Estimates, from a fitted model

For each compound: ML-estimated band gap [electronvolts]; ML-estimated Knoop hardness [HV]; ML-estimated volume per atom [Å³]; ML-estimated heat conductivity [W m⁻¹ K⁻¹]
Cs1 Lu1 O8 S3: 5.33, 294, 16.85, 1.71
In0.14Al0.86Sb: 1.59, 377, 29.6, 10.8
B3 K3 Se10: 2.39, 127, 25.5, 1.13
aluminum iron ruthenium oxide Al₀.₈Fe₀.₂RuO₄: 0.67, 1212, 9.97, 9.7
Cs1 Ge1 S4 Sm1: 3.21, 223, 27.8, 0.95
Sn₂SbS₁.₇₁O₀.₂₉I₃: 1.58, 88, 32.9, 0.467
Ag2SnAu2O2.8S1.2: 1.57, 188, 17.59, 0.74
lanthanum neodymium zirconium sulfide La₁.₉₆Nd₀.₀₄ZrS₅: 1.91, 337, 21.8, 1.38